Surrogate-model predictions

* 2H-WS2 (P63/mmc), Ba on W's site next to P on W's site: estimated DFT-HSE06 (remark: shallow levels aren't counted) (0/-) defect level above the top of the valence band 0.21 eV
* alpha-Al2O3 (R-3c), Mg on Al's site next to Sc on Al's site: surrogate DFT-HSE06 (remark: shallow levels aren't counted) (2+/+) defect level above the top of the valence band 0.04 eV